Surrogate-model predictions

Crystal & Symmetry & System & Theory & Pair binding energy for a Fermi level at the host's own trapped hole's level [eV] \\
\hline
monoclinic HfO2 & P21/c & complex of substitutional Be on the Hf sublattice and a Cu atom at an interstitial site & estimated HSE06 & 0.4 \\